Surrogate-model predictions for known or invented materials

SrRuRh(103) [Imma, #74] by ML-r²SCAN => work function 3.03 eV
CoNiSe4 bilayer by ML-r2SCAN+rVV10 (remark: this method failed a lab check) => interfacial work of separation 0.686 J/m²